# Machine-learning estimates for materials that may not exist (not calculations)

Formula; Space group; Functional; Estimated E_g [eV]
monoclinic CuGeSe₃; C2/m; ML-r2SCAN+rVV10; 0.0
tetragonal Cd₄MnFe₄Cr₆S₂₀; I4̄2m; ML-r2SCAN meta-GGA; 0.4
orthorhombic K₄Mg₃Si₃As₂; Cmmm; ML-r2SCAN meta-GGA; 0.7
YZr6Ti7N5O3; P63/mmc; ML-r2SCAN meta-GGA; 0.0
Ba4As2O9; P63/mmc; ML-r2SCAN meta-GGA; 3.8
triclinic Na₉Pu₃Fe₂H₆Se₄O₂₈; P1; ML-r2SCAN+U; 1.5
orthorhombic Sr₂PtGa₃Sn₄; C222; ML-r2SCAN meta-GGA; 0.0
triclinic NaSr₃Nb₄O₁₂; P1̄; ML-r2SCAN meta-GGA; 0.0